Estimated by a model fitted to DFT

Calculations on the Lu_Ti-Zn_Ti associate in rutile TiO₂ with ML-HSE06 yield an E_bind for (Lu_Ti–Zn_Ti)³⁻ from Lu_Ti¹⁻ + Zn_Ti²⁻ (positive = bound) of -0.09 eV.